Surrogate-model predictions

Within surrogate r2SCAN+rVV10, a film of TiSi<sub>2</sub>(010) (Fddd) on ZrO<sub>2</sub>(001) (P4<sub>2</sub>/nmc) (remark: this method failed a lab check: work of separation) is found to have a work of interfacial separation of 1.45 J/m2.

Within surrogate r2SCAN+rVV10, P42/mnm SnO2(110) on Pnnm CaBr2(010) is found to have a work of interfacial separation of 1.19 J/m2.

Fm-3m Pt(111) on P4/nmm Bi2OS2(001) was studied in surrogate r2SCAN+rVV10 (remark: this method failed a lab check: work of separation), where its work of interfacial separation equals 1.39 J/m2.

Within surrogate r2SCAN+rVV10, Pm-3m LaZn(100) on Fm-3m ScN(100) (remark: this method failed a lab check: work of separation) is found to have a work of interfacial separation of 1.4 J/m2.